Surrogate-model predictions

According to ML-r²SCAN+rVV10, orthorhombic AuSn4(001) deposited on tetragonal Sn(100) has an interface separation energy of 1 J m-2.

At the ML-r²SCAN+rVV10 level, cubic Sc3InN(100) deposited on cubic TaC(100) shows an interface separation energy of 3.9 J m-2.

According to ML-r²SCAN+rVV10, hexagonal NiSb(0001) deposited on tetragonal NbP(101) has an interface separation energy of 3.3 J m-2.

According to ML-r²SCAN+rVV10, tetragonal Pd4Se(001) deposited on rhombohedral NaNO3(10-11) (remark: this method failed a lab check: work of separation) has an interface separation energy of 0.7 J m-2.